ML-r2SCAN+rVV10 with HSE06 band edges predicts that a Ta(111) contact to ML GeS (remark: this method failed a lab check) has a Φ_Bn of 1.3 eV.
ML-r2SCAN+rVV10 with HSE06 band edges predicts that a TaSe2 contact to ML ZrNCl (remark: this method failed a lab check) has a Φ_Bn of 1.0 eV.